Values estimated by a neural network for known or invented materials (not first-principles results).

* BaHf(PO4)2 (C2/m), N on O's site: ML-r2SCAN with HSE06 band edges (remark: further charges may be stable) transition level above valence band (0/-1) 2.55 eV
* Tl2ZnSnF12 (R-3), F vacancy: ML-HSE06 hybrid DFT (remark: further charges may be stable) transition level above valence band (0/-1) 3.60 eV
* YScO2(O2) (Cm), Cl on O's site: ML-r2SCAN with HSE06 band edges (remark: further charges may be stable) transition level above valence band (0/-1) 2.45 eV
* Fe2TiSi (Fm-3m), B on Si's site: ML-r2SCAN with HSE06 band edges (remark: further charges may be stable) transition level above valence band (0/-1) 0.06 eV